As2PSeS2 (C2/m) was studied in ML-HSE06, where its predicted band gap equals 1.46 eV.

V3GaCuRh3O8 (P63/mmc) was studied in ML-HSE06, where its predicted band gap equals 0.04 eV.

Within ML-HSE06, Ba3GaN3 (P63/m) is found to have a predicted band gap of 1.02 eV.

Within ML-HSE06, Pt7HgBa16O24 (Amm2) is found to have a predicted band gap of 1.38 eV.

CaTlRbF6 (P312) was studied in ML-HSE06, where its predicted band gap equals 5.90 eV.

Within ML-HSE06, Na2MnSnSe4 (I-4) is found to have a predicted band gap of 2.37 eV.

Ir3Cd2ScLiNa3Se10 (C2) was studied in ML-HSE06, where its predicted band gap equals 1.91 eV.

In3O4 (R-3m) was studied in ML-HSE06, where its predicted band gap equals 0.00 eV.